ML-r²SCAN+rVV10 gives Cu1 Sr3 Zn3 in No. 187 a mass density of 4.48 g/cm³.

ML-r²SCAN+rVV10 predicts that Sc3Sb in P63/mcm has a mass density of 4.61 g/cm³.

ML-r2SCAN meta-GGA gives Co1 O4 Rh1 Zn1 in No. 91 a mass density of 6.72 g/cm³.

ML-r2SCAN meta-GGA predicts that Ir9 Mn1 Pt2 in No. 123 has a mass density of 19.5 g/cm³.